Within ML-r2SCAN, CsFe2CoNi4H2 in P-3m1 is found to have a largest site-resolved magnetic moment of 3.00 μ_B.

Na2WO4 in Fd-3m (at 300 K) was studied in ML-r2SCAN, where its percentage of lattice thermal conductivity from wave-like tunnelling equals 12.8.

ZrTaCo in Imma was studied in ML-r2SCAN, where its hyperbolic bandwidth equals 0.000 eV.

Within ML-r2SCAN, Sr2Al2O5 in Ima2 (T/K = 300) is found to have a frequency at 90% cumulative lattice thermal conductivity of 354 cm⁻¹.

MgDy14ZrSe6S18 in C2 was studied in ML-HSE06 (remark: 4f levels left out), where its predicted smallest direct gap equals 2.37 eV.

NiRhPtAl in I-4m2 was studied in ML-r2SCAN, where its longitudinal wave velocity equals 5.29 km s⁻¹.

Ba2PdI2 in P-3m1 was studied in ML-r2SCAN+rVV10, where its cohesion energy calculated with SO coupling equals 3.73 eV per atom.

Within ML-r2SCAN, PuAgRh2S5 in Fd-3m is found to have a ΔE_f with SOC of -0.92 eV per atom.

HoBiO3 in R3c was studied in ML-r2SCAN + SOC (remark: 4f levels left out), where its r2SCAN gap with SOC equals 3.15 eV.

Within ML-r2SCAN, ScAl17V4Ni6 in C2/m is found to have an Im ε_inter at ħω = 3 eV of 17.0.

Within ML-r2SCAN, YRbMgF6 in P-31c is found to have an elastic stiffness constant C12 of 38 GPa.

TiCu2Zn3 in P4/mmm was studied in ML-r2SCAN, where its Im ε_inter at ħω = 5 eV equals 8.02.